# Surrogate-model predictions for materials that may not exist

a Fm-3m TaC(100)/R-3m YOF(0001) stack, fit 2 was studied in ML-r²SCAN+rVV10 (remark: this method failed a lab check), where its work of separation per unit area equals 0.57 J m⁻².
Within ML-r²SCAN+rVV10, a P63/m Si3N4(10-10)/C2/m Ga2O3(100) stack (remark: this method failed a lab check) is found to have a work of separation per unit area of 1.83 J m⁻².
P-3m1 AgScSe2(10-10) with a Pnnm In4Te3(100) overlayer was studied in ML-r²SCAN+rVV10 with HSE06 band edges, where its VBM of In4Te3 relative to AgScSe2 equals 0.42 eV.
a Pt3Sn(111)/B-type pentoxide-structured Nb2O5(100) stack was studied in ML-r²SCAN+rVV10 (remark: this method failed a lab check), where its interface separation energy equals 0.85 J m⁻².
Pa-3 PdAs2(110) on F-43m CuBr(110) was studied in ML-r²SCAN+rVV10 with HSE06 band edges (remark: this method failed a lab check), where its E_c − E_F at the interface equals 1.39 eV.
Within ML-r²SCAN with HSE06's shift, amorphous germanium zinc silicon gallium oxide (Ge0.39Zn0.33Si0.16Ga0.12O1.61) (remark: a learned potential made the glass; this method failed a lab check) is found to have a predicted Tauc band gap of 3.78 eV.
AlZnMo3O7 [Cm] was studied in ML-r²SCAN+U, where its compression modulus equals 169 GPa.
Within ML-r²SCAN+rVV10, a P-31m Ta2N(0001)/P-6m2 InSe(0001) stack, fit 2 (remark: this method failed a lab check) is found to have a work of separation per unit area of 2.11 J m⁻².
La3Ta5Zn2Si5 [C2] was studied in ML-PBEsol + spin-orbit coupling, where its room-temperature resistivity equals 112 uOhm cm.
Within ML-PBEsol, Sc2O [Pnma] is found to have a predicted E_g of 0.00 eV.
Ag0.5K0.5NbO3/YLuO3 grown on NdScO3(001) was studied in an ML model of a dielectric-dependent hybrid + spin-orbit coupling (remark: this method failed a lab check), where its VBM of K0.5Ag0.5NbO3 relative to YLuO3 equals -0.01 eV.
Na2PbTeO6 [Pnn2] was studied in ML-r2SCAN, where its E_form equals -1.40 eV/atom.
Within ML-r²SCAN+rVV10, Mn5Se8 [P-3m1] is found to have an ω_p of 2.42 eV.
Within ML-r²SCAN+rVV10, the Hf(10-10)/BiOBr monolayer junction is found to have a W_ad (unrelaxed) of 1.06 J m⁻².
Cu2MoO6 [Fddd] was studied in ML-r2SCAN, where its rigidity modulus equals 27.3 GPa.
The (001) surface plane of BaVSe4 [P4/nbm] was studied in ML-r2SCAN, where its specific surface energy equals 0.28 J m⁻².
Within ML-r²SCAN+rVV10 with HSE06 band edges, Ibam Ba2ZnBi2(110) covered by Fm-3m Ag(111) (remark: this method failed a lab check) is found to have an E_c − E_F at the interface of 0.14 eV.
Within ML-r²SCAN+rVV10, a-SiB0.963C1.741 (density 2.035 g/cm³) (remark: a learned potential made the glass) is found to have a Young modulus of 167 GPa.
Within ML-r²SCAN+rVV10, Mo22H8F14N2O4 [P-1] is found to have an average electron effective mass of 5.1 m_0.
Within ML-r2SCAN, a-Si23Ca12.7Zn4O55.5N4.8 (remark: a learned potential made the glass) is found to have an ε(0) of 8.2.
The (001) surface plane of MgBeZnHgO4 [P-1] was studied in ML-r²SCAN+rVV10, where its specific surface energy equals 0.80 J m⁻².
Within ML-r2SCAN, the (100) surface plane of BaTi2Nb2O6 [P4/mmm] is found to have a vacuum work function of 2.69 eV.
Within ML-r2SCAN, SrAgScTe3 [P21/m] is found to have a rigidity modulus of 19.0 GPa.
Within ML-r2SCAN, a-Hf-Ba-Al-O (cation ratio Hf:Ba:Al = 76:15:9) (remark: a learned potential made the glass) is found to have an ε(0) of 16.7.
CaCoGe3 [I4mm] was studied in ML-r2SCAN, where its predicted E_g equals 0.00 eV.
Ca2Mn3F10 [R-3m] was studied in ML-HSE06, where its predicted E_g equals 5.33 eV.
Within ML-r²SCAN+rVV10 with HSE06 band edges, P42/mnm SnO2(101) with a R-3c InF3(01-12) overlayer is found to have a VBM of InF3 relative to SnO2 of -2.15 eV.
Fm-3m K2S(110) with a P-3m1 HfS2(0001) overlayer was studied in ML-r²SCAN+rVV10 with HSE06 band edges, where its VBM of HfS2 relative to K2S equals -0.90 eV.
the ZrTe2/WSi2N4 monolayer junction was studied in ML-r²SCAN+rVV10 with HSE06 band edges (remark: this method failed a lab check), where its E_c − E_F at the interface equals 2.01 eV.
Er on Mg's site in MgBeSe2 [I-42d] was studied in ML-r²SCAN with HSE06 band edges (remark: further charges may be stable; 4f levels left out), where its (1+/0) donor level above the valence band equals 3.13 eV.
a-Te-Ge-Ga (27 at.% Ge and 13 at.% Ga, balance Te) was studied in ML-r²SCAN+D3 (remark: a learned potential made the glass), where its ΔE_form equals -0.04 eV/atom.
Within ML-r²SCAN+rVV10, TiNiRhAu [Pmmm] is found to have an E_form of -0.54 eV/atom.